Na4MgGe2Se6 (C2) by ML-DFT-r2SCAN => m_h 1.97 m_0
Ca3Hf2O7 (Ccce), (110) surface, from the bulk band edges by ML-DFT-r2SCAN => ionization potential 5.72 eV
BaNaSrHO4 (P2_1), O vacancy hopping, ion charge: -2, path: the easiest by ML-r2SCAN on a learned potential's paths => migration energy barrier 0.82 eV
Zr22Nb5Al2Pd3 (Immm) by ML-DFT-r2SCAN => enthalpy of formation -0.16 eV atom⁻¹
a-Sr7H3 (density 1.951 g/cm³) by ML-r2SCAN+rVV10 (remark: a learned potential made the glass) => Young's modulus 23.2 GPa
ZnAl2GeP4 (I-42m) by ML-DFT-r2SCAN => electronic contribution to the dielectric constant from r2SCAN 8.8
Ti-doped Ru at 600 K by ML-DFT-r2SCAN => free energy of grain boundary segregation -0.28 eV
ZrVSi in contact with O-terminated diamond(001) by ML-r2SCAN with HSE06 band edges (remark: this method failed a lab check) => n-type barrier height 3.41 eV
Ba2InBiO (P2_1/m) by ML-r2SCAN+rVV10 => m_h 0.41 m_0
Rb2Se2O7 (C2/c), (24-1) surface by ML-DFT-r2SCAN => ionization potential 7.31 eV
Bi2AlSe4Br (C2/m) by ML-r2SCAN+rVV10 => estimated band-gap energy 1.60 eV
CaMgB14 (Imma), Al_B by ML-DFT-HSE06 (remark: further charges may be stable) => (+/0) thermodynamic transition level above the valence band edge 0.33 eV
In2BiPAuSe6 (Pm) by ML-r2SCAN+rVV10 => electron effective mass m* 0.62 m_0
Sn4GePI (Fdd2) by ML-DD-r2SCANH with spin-orbit coupling => estimated band-gap energy 0.64 eV
Cs2AsP2 (Fmmm) by ML-DFT-HSE06 => estimated band-gap energy 1.22 eV
Mg2Zn3Ga3Ag12 (P2_1/m) by ML-DFT-r2SCAN => estimated band-gap energy 0.00 eV
Ba3Cu4Pt14Au3 (P42_12) by ML-DFT-r2SCAN => plasma frequency 2.90 eV
Cs16ZrTi3O16 (P2_1/c), V_O^0, O-rich limit by ML-DFT-r2SCAN => E_form 5.28 eV
Hf4ZrC3Se2 (P-3m1) by ML-DFT-PBEsol => estimated band-gap energy 0.00 eV
SrZrO3–PbSnO3 heterointerface, (001) orientation, at the in-plane lattice constant of BaSnO3 by an ML model of a dielectric-dependent hybrid + SOC (remark: this method failed a lab check) => conduction band offset of PbSnO3 with respect to SrZrO3 -1.94 eV
LiCsCaS2 (C2/m) by ML-r2SCAN+rVV10 => estimated band-gap energy 3.24 eV
BiSc0.25Al0.75O3–CaTi0.75Hf0.25O3 heterointerface, (001) orientation, at the in-plane lattice constant of SrTiO3 by an ML model of a dielectric-dependent hybrid + SOC (remark: this method failed a lab check) => valence band offset of BiAl0.75Sc0.25O3 with respect to CaHf0.25Ti0.75O3 0.90 eV
BaLa7 (Fm-3m) by ML-DFT-r2SCAN => enthalpy of formation 0.05 eV atom⁻¹
Sc5Si3 in contact with InP(110) by ML-r2SCAN with HSE06 band edges (remark: this method failed a lab check) => n-type barrier height 0.21 eV